| Formula | Theory | Valence offset (film less substrate) [eV] |
|---|---|---|
| monoclinic As2Te3(100) on top of tetragonal CuGaS2(110) | ML-r²SCAN+rVV10 with HSE06 band edges | 0.3 |